Machine-learning estimates, not calculations

diamond-cubic Ge [Fd-3m], Ni_Ge substitution paired with an O atom at an interstitial site / surrogate HSE06 / fixed-charge binding energy for Ni_Ge(-2) + O_i(0) → Ni_Ge–O_i(-2): 0.36 eV
Sc2O3 [Ia-3], interstitially diffusing Sn carrying total charge 0, bixbyite / ML-predicted HSE06 / kinetic barrier to long-range diffusion: 1.26 eV
hexagonal La2O3, one In atom in place of a host La atom and substitutional Ca on the La site side by side / ML-predicted HSE06 (remark: shallow levels aren't counted) / -1/-3 charge-state transition energy above the VBM: 4.76 eV
silicon, Bi on the Si sublattice with an extra Li atom between lattice sites as its nearest neighbour / estimated HSE06 / binding energy for Bi_Si(0) + Li_i(+1) + e⁻ → Bi_Si–Li_i(0): 0.18 eV
alpha-Al2O3 [R-3c], Ta substituting for Al next to a Cu atom at an interstitial site / ML-estimated HSE06 (remark: shallow levels aren't counted) / charge transition level (0/-1) below the conduction band minimum: 1.36 eV
monoclinic HfO2, Ba substituting for Hf as a nearest neighbour of Sr occupying one Hf site / ML-HSE06 / complex binding energy for total charge 0: 1.71 eV
wurtzite ZnO [P63mc], Ta at a site normally held by Zn with substitutional B on the Zn site as its nearest neighbour / ML-HSE06 / binding energy of the +4 complex: -0.85 eV
monoclinic ZrO2, P on O's site next to Sn on Zr's site / estimated HSE06 (remark: shallow levels aren't counted) / -1/-3 level, VBM-referenced: 4.61 eV